Estimates from a network trained on simulations

We ran ML-DFT (r2SCAN) on tetragonal Co₁₀BaCs₃As₈ (I4/mmm) and found that its formation energy per atom is -0.4 eV/atom.

When crystalline V3Mo on amorphous HfO2 with 7 O/nm² between them is calculated with ML-DFT (r2SCAN) (remark: a learned potential made the glass; this method failed a lab check), the effective metal work function is 4.1 eV.

When cubic Sn₃HfO₈ (Fd3̄m) is calculated with ML-DFT (r2SCAN), the ε(0) is 13.

When Fe₀.₇B₀.₁₆Ta₀.₁₄ glass is calculated with ML-DFT (r2SCAN) (remark: a learned potential made the glass), the formation energy per atom is 0.0 eV/atom.